## Ba3Sr3Sb2N2 (space group P63/mmc), Li on Sr's site, in the growth that favours it most
ML-r2SCAN+rVV10 with HSE06 band edges results
remark: further charges may be stable
energy of defect formation with the Fermi level at the gap centre: 0.74 eV

## interface between Cu (001) and Hf-terminated SrHfO<sub>3</sub> (010) (orthorhombic perovskite structure)
ML-r2SCAN+rVV10 with HSE06 band edges results
n-type Schottky barrier: 2.38 eV

## Pd (100)/single-layer PbI<sub>2</sub>
ML-r2SCAN+rVV10 with HSE06 band edges results
remark: this method failed a lab check
n-type Schottky barrier: 1.00 eV

## Ti<sub>3</sub>Cu/a-ZrO<sub>2</sub>
ML-DFT-r2SCAN results
remark: a learned potential made the glass; this method failed a lab check
WF_eff: 3.77 eV

## C3S2 (space group Cmce), Cl on S's site
ML-r2SCAN+rVV10 with HSE06 band edges results
remark: further charges may be stable
acceptor ionization energy (0/−1): 1.98 eV

## amorphous Fe37Zn40Zr23
ML-DFT-r2SCAN results
remark: a learned potential made the glass
formation energy per atom (E<sub>form</sub>): 0.02 eV per atom

## cubic La<sub>12</sub>Rh<sub>6</sub>In (space group Im-3)
ML-DFT-r2SCAN results
plasma frequency ω<sub>p</sub>: 1.93 eV

## orthorhombic CuFePt<sub>2</sub>O<sub>6</sub> (space group Cmmm)
ML-r2SCAN+U results
estimated VBM–CBM gap: 0.50 eV